Within ML-r²SCAN, LaCuNiSbO6 (space group P-42m) is found to have a static k value of 16.0. monoclinic C4H4Li2O6 (space group Cc) was studied in ML-r2SCAN and r2SCAN+rVV10, where its static k value equals 4.19. Within ML-r2SCAN and r2SCAN+rVV10, orthorhombic barium tantalum iridium oxide (Ba9Ta12Ir2O43) (space group F222) is found to have a static k value of 35.0. Within ML-r2SCAN and r2SCAN+rVV10, orthorhombic barium tin sulfide (BaSn2S5) (space group Pccn) is found to have a static k value of 12.1. Within ML-r2SCAN+U and HSE06, monoclinic Fe2ZrMgBa2C6O18 (space group P21/c) is found to have a static k value of 9.7. Within ML-r2SCAN and r2SCAN+rVV10, KBaBiO4 (space group P1) is found to have a static k value of 12.6. Zn2TeSeO6 (space group Ama2) was studied in ML-r2SCAN+U and HSE06, where its static k value equals 9.6. orthorhombic cesium manganese chloride (CsMnCl3) (space group Pnma) was studied in ML-r2SCAN and r2SCAN+rVV10, where its static k value equals 7.3. Gd2Ge2O7 (space group Fd-3m) was studied in ML-r²SCAN, where its static k value equals 18.2. Within ML-r²SCAN, La2Mg6Zr2Ti4O21 (space group P-1) is found to have a static k value of 38.7. hexagonal MnLiP3O9 (space group P-6c2) was studied in ML-r2SCAN+U and HSE06, where its static k value equals 6.14. monoclinic strontium gallium phosphide (Sr3Ga2P4) (space group C2/c) was studied in ML-r2SCAN and r2SCAN+rVV10, where its static k value equals 16.2.